Neural-network predictions for materials that may not exist (not calculations):

## orthorhombic Na2HgCl4 (Pbam, orthorhombic)
ML-r2SCAN+U results
CBM effective mass: 0.55 m₀

## tetragonal Be6BPO4N4 (P-42m, tetragonal)
ML-r2SCAN+rVV10 results
effective mass of holes: 1.02 m₀

## silicon (111) contacted by VPd3, with segregated Mo
ML-r2SCAN with HSE06 band edges results
remark: this method failed a lab check
n-type barrier height: 0.63 eV

## Bi(0001) on SiO2(001) (α-cristobalite structure)
ML-r2SCAN+rVV10 with HSE06 band edges results
n-type barrier height: 3.04 eV

## monoclinic SrBiBS4 (C2/m, monoclinic)
ML-G0W0 with spin-orbit coupling results
estimated energy band gap: 2.89 eV

## ZnS0.25Se0.5625Te0.1875/In0.125Ga0.875As on GaP(001)
ML-HSE06 + spin-orbit coupling results
remark: this method failed a lab check
valence-band edge of ZnS0.25Se0.5625Te0.1875 above that of In0.125Ga0.875As: -0.72 eV

## orthorhombic La3B2Sb4 (Immm, orthorhombic)
ML-DFT (r2SCAN) results
remark: without LO-TO splitting
highest phonon wavenumber at q = 0 (without LO–TO splitting): 755 cm-1

## tetragonal Ge (I4/mmm, tetragonal), dilute Pt dopant
ML-DFT (r2SCAN) results
heat of solution with respect to the pure elemental solute: -0.25 eV

## aluminum nitride (000-1) contacted by Cu2As
ML-r2SCAN with HSE06 band edges results
remark: this method failed a lab check
n-type barrier height: 3.58 eV

## cubic gold (100)/cubic calcium oxide (100)
ML-r2SCAN+rVV10 results
remark: this method failed a lab check
ideal work of separation (W_sep): 0.87 J/m²

## monoclinic CaFe2O4 (P2_1/c, monoclinic)
ML-hybrid DFT (HSE06) results
ε∞: 3.84

## orthorhombic Ca3MgO4 (Cmmm, orthorhombic)
ML-DD-r2SCANH with spin-orbit coupling results
estimated energy band gap: 7.15 eV

## orthorhombic Lu3TaO7 (Cmcm, orthorhombic)
ML-DFT (r2SCAN) results
ε∞: 4.38

## monoclinic Sn2P5O15 (Pc, monoclinic)
ML-DFT (r2SCAN) results
effective mass of holes: 9.0 m₀

## silicon (001) contacted by ScIn3, with segregated S
ML-r2SCAN with HSE06 band edges results
remark: this method failed a lab check
n-type barrier height: 0.12 eV

## hexagonal GaMo6Ge6 (P6/mmm, hexagonal)
ML-DFT (r2SCAN) results
estimated energy band gap: 0.00 eV

## single-layer germanium monosulfide contacted by iridium (111)
ML-r2SCAN+rVV10 results
unrelaxed separation energy per unit area: 2.16 J/m²

## monoclinic K2Rb4Te3O9 (P2_1/c, monoclinic)
ML-DFT (r2SCAN) results
effective mass of holes: 11.4 m₀

## cubic Fe3Ni (Pm-3n, cubic), vacancy-mediated Fe self-diffusion, path: the easiest
ML-r2SCAN on a learned potential's paths results
migration energy: 0.60 eV

## amorphous 52.6SiO2–42.1ZrO2–5.3La2O3 (mol%)
ML-r2SCAN+rVV10 results
remark: a learned potential made the glass
mass density: 3.97 g/cm3

## monoclinic LaScAlPdPt8 (Cm, monoclinic), (1 1 0)-oriented surface
ML-RPBE results
DFT (RPBE) adsorption energy for H*: -0.52 eV

## monoclinic BaTi5O11 (P2_1/c, monoclinic), vanadium-for-Ti substitution, in the growth that favours it most
ML-r2SCAN with HSE06 band edges results
remark: further charges may be stable
defect formation energy at mid-gap: -0.22 eV

## YZrRh2O6 (Cmmm)
ML-DFT (r2SCAN) results
rigidity modulus: 74 GPa

## orthorhombic AcHfPS2 (P2_12_12_1, orthorhombic)
ML-DFT (r2SCAN) results
E_f: -1.92 eV/atom